## ZnP₂O₄ (space group P2₁/c, #14), native P interstitial, under the most favorable growth conditions for the defect
ML-r2SCAN+rVV10 with HSE06 band edges results
remark: further charges may be stable
formation energy for E_F in the middle of the band gap: 4.39 eV

## bixbyite lutetium sesquioxide, Li at an interstitial site
an ML model of the study of a defect (r2SCAN, against HSE06's band edges) results
remark: further charges may be stable
ΔE_f of the defect at midgap under optimal growth conditions for its formation: -0.83 eV

## Mg₂Cd₂TeSe₃ (space group C2, #5), Cd-site In, under the most favorable growth conditions for the defect
ML-r2SCAN+rVV10 with HSE06 band edges results
remark: further charges may be stable
formation energy for E_F in the middle of the band gap: -0.15 eV

## GaSe (space group P63/mmc), Cr on Ga's site
an ML model of the study of a defect (r2SCAN+rVV10, against HSE06's band edges) results
remark: further charges may be stable
ΔE_f of the defect at midgap under optimal growth conditions for its formation: 1.29 eV

## Ba₄Ge₄Te₃S₁₁ (space group Pmn2₁, #31), native S interstitial, under the most favorable growth conditions for the defect
ML-r2SCAN+rVV10 with HSE06 band edges results
remark: further charges may be stable
formation energy for E_F in the middle of the band gap: 0.82 eV

## In₆MoO₁₂ (space group R3̄, #148), In-site B
an ML model of the study of a defect (r2SCAN, against HSE06's band edges) results
remark: further charges may be stable
ΔE_f of the defect at midgap under optimal growth conditions for its formation: 1.12 eV

## AlSb (aluminium antimonide), Ni at an interstitial site, under the most favorable growth conditions for the defect
ML-r2SCAN+rVV10 with HSE06 band edges results
remark: further charges may be stable
formation energy for E_F in the middle of the band gap: 1.76 eV

## CuNbO₃ (space group C2/m, #12), Cu-site Mg, under the most favorable growth conditions for the defect
ML-r2SCAN with HSE06 band edges results
remark: further charges may be stable
formation energy for E_F in the middle of the band gap: 0.97 eV

## YBi₃O₆ (space group Pm, #6), Y-site Sb, under the most favorable growth conditions for the defect
ML-r2SCAN with HSE06 band edges results
remark: further charges may be stable
formation energy for E_F in the middle of the band gap: 0.18 eV

## Ca₂SiO₄ (calcium orthosilicate) (space group I4/mmm, #139), O-site Hg, under the most favorable growth conditions for the defect
ML-r2SCAN with HSE06 band edges results
remark: further charges may be stable
formation energy for E_F in the middle of the band gap: 5.78 eV

## ZnGeN₂ (zinc germanium dinitride) (space group Pna2₁, #33), native N interstitial, under the most favorable growth conditions for the defect
ML-r2SCAN with HSE06 band edges results
remark: further charges may be stable
formation energy for E_F in the middle of the band gap: 5.26 eV

## Ba₂SnP₂ (space group P2₁/c, #14), Ba-site Pm, under the most favorable growth conditions for the defect
ML-r2SCAN+rVV10 with HSE06 band edges results
remark: further charges may be stable
formation energy for E_F in the middle of the band gap: 0.64 eV

## CoAl₂Se₄ (space group I4̄, #82), antisite Se on the Al sublattice, under the most favorable growth conditions for the defect
ML-r2SCAN+rVV10 with HSE06 band edges results
remark: further charges may be stable
formation energy for E_F in the middle of the band gap: 1.78 eV

## Sn7GeO16 (space group Immm), K on Ge's site
an ML model of the study of a defect (r2SCAN, against HSE06's band edges, with one trapped carrier's self-interaction removed) results
remark: further charges may be stable
ΔE_f of the defect at midgap under optimal growth conditions for its formation: 6.62 eV

## Li2In2Te3S (space group P21212), In vacancy, in the growth that favours it most
ML-r2SCAN+rVV10 with HSE06 band edges results
remark: further charges may be stable
formation energy for E_F in the middle of the band gap: 2.08 eV

## InSbS₃ (space group Pnma, #62), In-site Cd, under the most favorable growth conditions for the defect
ML-r2SCAN+rVV10 with HSE06 band edges results
remark: further charges may be stable
formation energy for E_F in the middle of the band gap: 0.37 eV

## In₃AlAs₄ (space group P4̄3m, #215), Ag at an interstitial site, under the most favorable growth conditions for the defect
ML-r2SCAN+rVV10 with HSE06 band edges results
remark: further charges may be stable
formation energy for E_F in the middle of the band gap: 1.18 eV

## NiZn₇O₈ (space group P3m1, #156), Ni-site Pd
an ML model of the study of a defect (r2SCAN, against HSE06's band edges) results
remark: further charges may be stable
ΔE_f of the defect at midgap under optimal growth conditions for its formation: 1.60 eV

## SiS₂ (silicon(IV) sulfide) (space group I4̄2d, #122), Si-site In
an ML model of the study of a defect (r2SCAN, against HSE06's band edges, with one trapped carrier's self-interaction removed) results
remark: further charges may be stable
ΔE_f of the defect at midgap under optimal growth conditions for its formation: 0.49 eV

## Al₂GeTe (space group I4̄2d, #122), Al-site Sc
an ML model of the study of a defect (r2SCAN+rVV10, against HSE06's band edges) results
remark: further charges may be stable
ΔE_f of the defect at midgap under optimal growth conditions for its formation: 2.18 eV

## K₂TeI₆ (potassium hexaiodotellurate(IV)) (space group P2₁/c, #14), H at an interstitial site, under the most favorable growth conditions for the defect
ML-r2SCAN+rVV10 with HSE06 band edges results
remark: further charges may be stable
formation energy for E_F in the middle of the band gap: 1.50 eV

## Be3Ga2N4 (space group C2/c), N vacancy, in the growth that favours it most
ML-r2SCAN with HSE06 band edges results
remark: further charges may be stable
formation energy for E_F in the middle of the band gap: 1.87 eV

## BaHgGe₂P₄ (space group I4̄, #82), P-site C
an ML model of the study of a defect (r2SCAN, against HSE06's band edges) results
remark: further charges may be stable
ΔE_f of the defect at midgap under optimal growth conditions for its formation: 2.56 eV

## ZnTa2O6 (space group Pbcn), In on Zn's site, in the growth that favours it most
ML-r2SCAN with HSE06 band edges results
remark: further charges may be stable
formation energy for E_F in the middle of the band gap: -0.94 eV

## AlGaSe₂S₃ (space group P1̄, #2), Se-site Cl, under the most favorable growth conditions for the defect
ML-r2SCAN with HSE06 band edges results
remark: further charges may be stable
formation energy for E_F in the middle of the band gap: 0.96 eV

## SiTeS (space group P21/c), N on Si's site
an ML model of the study of a defect (r2SCAN+rVV10, against HSE06's band edges) results
remark: further charges may be stable
ΔE_f of the defect at midgap under optimal growth conditions for its formation: 3.65 eV

## Nb2Pd3Se8 (space group Pbam), interstitial H, in the growth that favours it most
ML-r2SCAN with HSE06 band edges results
remark: further charges may be stable
formation energy for E_F in the middle of the band gap: 1.07 eV

## CdMg₃Se₄ (space group P4̄3m, #215), Cd-site vacancy, under the most favorable growth conditions for the defect
ML-r2SCAN with HSE06 band edges results
remark: further charges may be stable
formation energy for E_F in the middle of the band gap: 2.05 eV

## ZnCdSe₂ (space group P3m1, #156), Zn-site vacancy, under the most favorable growth conditions for the defect
ML-r2SCAN+rVV10 with HSE06 band edges results
remark: further charges may be stable
formation energy for E_F in the middle of the band gap: 1.24 eV

## HgZn₂S₃ (space group Cc, #9), Zn-site Gd
an ML model of the study of a defect (r2SCAN+rVV10, against HSE06's band edges) results
remark: further charges may be stable
ΔE_f of the defect at midgap under optimal growth conditions for its formation: 0.98 eV

## Na2CaSi5O12 (space group P2/c), Na vacancy, in the growth that favours it most
ML-r2SCAN with HSE06 band edges results
remark: further charges may be stable
formation energy for E_F in the middle of the band gap: -0.02 eV